compound  space group  theory  result
AuPAs2  P4/n  ML-r²SCAN+rVV10  energy of zero-point lattice vibrations 32.3 meV per atom
SrYPt2As2  P63/mmc  ML-r²SCAN  stiffness coefficient c12 114 GPa
BaFeAl6  P4/mmm  ML-r²SCAN  T_Debye 426 K
TlAl4Sb5  Imm2  ML-r²SCAN+rVV10  phonon free energy Fph(600 K) -171 meV per atom
P18H16N2O  P2_1  ML-r²SCAN+rVV10 shifted to the HSE06 gap  Δn(λ → ∞) 0.119
NaTbS2  R-3m  ML-r²SCAN+rVV10 and r²SCAN  hole polaron coupling constant (Froehlich alpha) 2.31
Sc4Cu2NiRu6Pt10  R-3m  ML-r²SCAN  σ_abs/V for a small spherical nanoparticle in water at λ = 700–1350 nm 3.23 μm²/μm³
LiIO4  C2/m  ML-r²SCAN  estimated min. direct gap 2.81 eV
LiTi5Sb3  P6_3/mcm  ML-r²SCAN  electronic density of states at the Fermi level N(EF) 0.496 per eV per atom
Pt2ZnGa2  P-3m1  ML-r²SCAN  Poisson's ratio 0.360
Sc3NiAl  Cmcm  ML-r²SCAN  universal anisotropic index 0.85
ZrNbW2  P4/mmm  ML-r²SCAN  unscreened plasma energy of the conduction electrons 7.41 eV
CoRh5Ga4  P4/mmm  ML-r²SCAN  lowest volume plasmon energy Ep 19.6 eV
Mg6Ni2In  Immm  ML-r²SCAN  T_Debye 333 K
FeAl14  P4_2/mnm  ML-r²SCAN  lowest Drude plasma frequency 4.16 eV
Ni2ZnC  R-3m  ML-r²SCAN  unscreened plasma energy of the conduction electrons 4.40 eV
KLiU2Bi2Te5Se3  I4/mcm  ML-r²SCAN shifted to the HSE06 gap  index of refraction along c at a wavelength of 589 nm 3.53
HfRhPd2  I4/mmm  ML-r²SCAN  net magnetization 0.004 μB/atom
Ba4ZrSnPAu  P3m1  ML-r²SCAN  longitudinal elastic wave velocity (vl) 2.65 km s⁻¹
LiGdCl4  I4_1/a  ML-r²SCAN shifted to the HSE06 gap  real part of the refractive index at 589 nm with the electric field perpendicular to c 1.78
PuV2O6  C2/m  ML-r²SCAN+U shifted to the HSE06 gap  direct absorption coefficient at 589 nm 1.2 per μm
SrCaIn2Pt2  R-3c  ML-r²SCAN  Im ε_inter at ħω = 2 eV 10.8
AlCo2Cu3P3Pd12  R-3m  ML-r²SCAN  minimum principal-axis bare plasma energy ħω_p,min 2.57 eV
Sr2AuO3  Cmcm  ML-r²SCAN+rVV10 shifted to the HSE06 gap  n(589 nm) 2.26